ML estimates.

formula  symmetry  method  result
intermetallic Y$_{2}$Au$_{2}$Al  P4/mbm  ML-r²SCAN+rVV10  B$_{0}$ 96 GPa
Zn$_{4}$Li$_{3}$AsS$_{8}$  P$\bar{4}$  ML-r²SCAN and r²SCAN+rVV10  ε(0) 8.6